{"compound": "BeTe(001)/IrTe2 interface", "method": "ML-r2SCAN", "interface energy [J m-2]": 0.80}
{"compound": "BeTe(001)/Ca2N interface", "method": "ML-r2SCAN", "interface energy [J m-2]": -1.03}